Calculated results with some random noise added

C (Fd-3m), Ge on C's site next to O on C's site by approximate DFT-HSE06 → E_CBM - E(0/-1) 1.21 eV
β-Ga₂O₃, S replacing O adjacent to F replacing O (S_O–F_O) by approximate DFT-HSE06 (remark: the host may rearrange around F_O–S_O(+5); F_O–S_O(+5) may not be converged) → E_CBM - E(+5/+3) 2.98 eV
ordered Hf₀.₅Zr₀.₅O₂ (#7), Y replacing Hf adjacent to W replacing Hf (Y_Hf–W_Hf), alloy in an ordered configuration by approximate DFT-HSE06 (remark: some electrons of W_Hf–Y_Hf(-4) may be the host's own) → E_CBM - E(-2/-4) 0.69 eV
theta-Al₂O₃, interstitial H adjacent to an Al-site vacancy (Hᵢ–V_Al) by approximate DFT-HSE06 → E_CBM - E(0/-1) 5.42 eV
4H-SiC (#186), B replacing C adjacent to B replacing C (B_C–B_C) by approximate DFT-HSE06 → E_CBM - E(-1/-2) 1.57 eV